All results below come from a machine-learned surrogate that estimates what the named method would give; none is a calculation or measurement. Some random noise has been added.

Here the E$_{b}$ (neutral pair from neutral constituents, energy cost of separating the pair) for a Hf atom occupying a Ti lattice site next to a Ti vacancy defect in rutile titanium dioxide is given by surrogate HSE as -0.4 eV.
If you need the relaxed adhesion energy (work per area to split the interface, minimized over which surface keeps the impurity) for Mo(110) on Na<sub>2</sub>O(111) with O at 11.5 atoms per nm² between them (remark: not checked against measurements), surrogate r²SCAN gives about 0.7 J/m^2.
The relaxed adhesion energy (work per area to split the interface, minimized over which surface keeps the impurity) obtained with surrogate r²SCAN for Nb(110)/LiF(110) with N at a coverage of 3/4 ML between film and substrate (remark: not checked against measurements) is 1.35 J/m^2.
Modelling the Cd_Ge–W_Si complex in zinc-blende SiGe (F-43m, an ordered alloy) with surrogate HSE, one finds that the binding energy (positive if they attract) (between neutral defects) is 0.1 eV.
Based on surrogate r²SCAN, the segregation energy per dopant atom for a single Hf interstitial at the interface that Si(110) forms with Ta (remark: an idealized interface) is estimated at -2.62 eV.
Property: pair binding energy; system: a pair of adjacent defects in monolayer MoSe<sub>2</sub> comprising the Cr_Mo substitutional defect and an extra Ru atom on the monolayer (remark: all defects neutral); surrogate HSE value: 1.67 eV.
The value we adopt for the surrogate r²SCAN segregation energy of Mg occupying one Si site at the Si(110) face beneath a layer of Zn (remark: an idealized interface) is -2.2 eV.
